Output of a DFT surrogate for possibly hypothetical materials

[ML-r²SCAN+rVV10] amorphous B55Cr36Zn9 oxide (remark: a learned potential made the glass): mass density ρm = 3.3 g cm⁻³
[ML-HSE06 + spin-orbit coupling] interface of Ge with GaAs0.4375P0.5625, (001) orientation, at the in-plane lattice constant of Si0.75Ge0.25 (remark: this method failed a lab check): conduction band offset Ec(second layer) − Ec(first layer) = 0.1 eV